Surrogate-model predictions for possibly hypothetical materials:

We ran ML-r2SCAN on Ni2Ga3 on AlGaN2(0001) and found that its interface energy is 1.71 J/m².
When a Mo2N/diamond(001) stack is calculated with ML-r2SCAN, the interface energy is 3.92 J/m².
When Au5Sn on InAs(001) is calculated with ML-r2SCAN, the interface energy is 0.30 J/m².
When an YRh2/Si(110) stack is calculated with ML-r2SCAN, the interface energy is -0.76 J/m².
When a MoSi2/CdS(000-1) stack is calculated with ML-r2SCAN, the interface energy is 1.69 J/m².
When a RhGe/Ge(001) stack is calculated with ML-r2SCAN, the interface energy is 0.99 J/m².
When Rh2Si on 3C-SiC(001) is calculated with ML-r2SCAN, the interface energy is 1.39 J/m².
When Ir on ZnO(000-1) is calculated with ML-r2SCAN, the interface energy is 2.44 J/m².
When TiAl3 on AlSb(001) is calculated with ML-r2SCAN, the interface energy is 1.23 J/m².
We ran ML-r2SCAN on a PdSi/Ga2AsP(001) stack and found that its interface energy is 0.83 J/m².
When a TaNi2Ga/AlSb(110) stack is calculated with ML-r2SCAN, the interface energy is 0.73 J/m².
We ran ML-r2SCAN on a HfFe/Ge(001) stack and found that its interface energy is 0.59 J/m².
We ran ML-r2SCAN on a VPt/α-Ga2O3(0001) stack and found that its interface energy is 0.51 J/m².
When an IrGa/AlSb(001) stack is calculated with ML-r2SCAN, the interface energy is 0.14 J/m².
When a TiFe2/AlAs(110) stack is calculated with ML-r2SCAN, the interface energy is 1.97 J/m².
When a Ti2Ga3/CdZnTe2(110) stack is calculated with ML-r2SCAN, the interface energy is 0.94 J/m².
When Lu5Si3 on Si(110), with segregated O is calculated with ML-r2SCAN, the interface energy is -0.86 J/m².
We ran ML-r2SCAN on a W2B/Si(111) stack, with La segregation and found that its interface energy is 1.18 J/m².
We ran ML-r2SCAN on a PtSi/6H-SiC(000-1) stack and found that its interface energy is 1.33 J/m².
We ran ML-r2SCAN on a ScP/c-BN(001) stack and found that its interface energy is 3.50 J/m².
We ran ML-r2SCAN on a Hf2Si/ZnO(000-1) stack and found that its interface energy is -4.29 J/m².
We ran ML-r2SCAN on TiAl2 on AlGaN2(000-1) and found that its interface energy is 0.01 J/m².
We ran ML-r2SCAN on a Tl/BeTe(110) stack and found that its interface energy is 0.21 J/m².
We ran ML-r2SCAN on a Pd3P/Si(110) stack, with P segregation and found that its interface energy is -0.03 J/m².